compound, space group, functional, vibrational free energy (50 K) [meV/atom]
ZnNi(SO4)2, No. 12, ML-r2SCAN+U, 93